None of the values below was calculated or measured; each is a machine-learned estimate of what the named method would yield. Some random noise has been added.

At the surrogate hybrid DFT (HSE06) level, the binding energy (positive = bound) for neutral pair from neutral constituents for the N–Au complex (N(C)–Auᵢ) in cubic diamond (carbon) is 4.82 eV.
Method: surrogate hybrid DFT (HSE06); property: binding energy (neutral defects, positive = bound); structure: Sc in an interstitial position adjacent to a Pd-on-Mo substitution in 2H-MoS₂; value: 2.13 eV.
Note on a pair made of titanium substituting for zinc and an interstitial scandium atom in ZnO: binding energy (positive if they attract) (between neutral defects) with surrogate hybrid DFT (HSE06) is about -0.41 eV.
For a system consisting of the Au adatom in the first coordination shell of the W monovacancy in single-layer WS2, the surrogate hybrid DFT (HSE06) pair stabilization energy (energy saved by combining two neutral defects into a neutral complex) is 2.8 eV.
Based on surrogate hybrid DFT (HSE06), the pairing energy (neutral pair from neutral constituents, > 0 is attractive) for the lithium–gold complex (Li_{Si}–Au_{Si}) in 3C-CSi is estimated at about 0.7 eV.
The surrogate hybrid DFT (HSE06) data give the pairing energy (positive if bound) for neutral pair from neutral constituents for B on Si's site next to F on O's site in Si2N2O (Cmc21) as about 6.1 eV.
[surrogate hybrid DFT (HSE06)] The binding energy (positive means attraction) for neutral defects for the Coᵢ-Nᵢ associate in θ-alumina (C2/m) is about 5.2 eV.
Next is the Mo–Zn complex (Mo_i–Zn_Si) in zircon-type ZrSiO4, where surrogate hybrid DFT (HSE06) puts the binding energy (positive if they attract) (between neutral defects) at about 6.90 eV.
The surrogate hybrid DFT (HSE06) functional places the binding energy (positive if they attract) (between neutral defects) for a Be–Hf defect pair (Be_B–Hf_i) in cubic BAs at 2.31 eV.
Within the surrogate hybrid DFT (HSE06) approximation, the pairing energy for neutral pair from neutral constituents (positive means attraction) for Cl on O's site next to W on Ti's site in anatase TiO2 (I41/amd) takes the value about 2.4 eV.
Next is an extra H atom on the monolayer directly beside Br at a site normally held by Se in single-layer WSe2, where surrogate hybrid DFT (HSE06) puts the complex binding energy (sum of the two neutral formation energies minus that of the neutral pair) at 0.9 eV.
Next is Pt on La's site next to interstitial O in hexagonal La2O3 (P-3m1), where surrogate hybrid DFT (HSE06) puts the binding energy E_b (neutral defects, isolated defects minus complex) at -0.3 eV.
According to surrogate hybrid DFT (HSE06), the association energy (positive if bound) for neutral pair from neutral constituents for Br on O's site next to Zr on Si's site in α-quartz SiO2 (P3221) equals about 1.2 eV.
Within the surrogate hybrid DFT (HSE06) approximation, the binding energy (positive if they attract) (between neutral defects) for a defect pair of a Sb-on-O substitution and a S-on-O substitution in zirconium silicate (ZrSiO4) (I41/amd) takes the value 0.7 eV.
System: the F<sub>i</sub>-Mo<sub>Ga</sub> associate in GaSb; functional: surrogate hybrid DFT (HSE06); binding energy E<sub>b</sub> (neutral pair from neutral constituents, energy cost of separating the pair): 1.4 eV.
The complex binding energy for neutral defects (positive = bound) that surrogate hybrid DFT (HSE06) assigns to the Bi_O–Ta_i pair in rhombohedral lanthanum aluminium oxide (R-3c, rhombohedral) is 4.8 eV.
For the binding energy (positive if they attract) (between neutral defects) for Br on N's site next to interstitial Al in BN (F-43m), the surrogate hybrid DFT (HSE06) value is about -0.7 eV.
